Calculated results with some random noise added

* polar orthorhombic hafnia, Mn_i diffusion, charge state +3, unpaired electrons: 4: approximate r2SCAN meta-GGA (remark: r2SCAN's barrier changed by +0.44 eV from the smaller supercell to the larger, so it may not be converged in the cell's size) migration energy (Em) parallel to [0 0 1] 2.09 eV
* 4H-SiC (P63mc), F on C's site next to Ti on Si's site: approximate HSE06 hybrid DFT binding energy of the complex (> 0 is attractive) for Fermi level in the middle of the gap 0.95 eV